# Machine-learning estimates for known or invented materials (not calculations)

We ran ML-r2SCAN on Ba6Ni2Zn (space group #162) and found that its electronic density of states N(E_F) with SO coupling is 0.67 per eV per atom. When Cr2WO8 (space group #8) is calculated with ML-r2SCAN+U+rVV10, the elastic stiffness C12 is 49 GPa.